A fitted model's guesses for materials that may not exist (not first-principles results).

monoclinic Tl6ScLa3Ac2Se12 (space group P2/c); ML-r²SCAN+U+rVV10 and HSE06; static dielectric constant κ 21.3
orthorhombic NbMnLuO6 (space group P212121); ML-HSE06; static dielectric constant κ 23.3